{"formula": "monoclinic Ca3Ga2As4", "sg": "#15", "case": "at 300 K", "xc": "ML-r²SCAN", "lattice thermal conductivity in 100 nm grains [W/(m K)]": 1.22}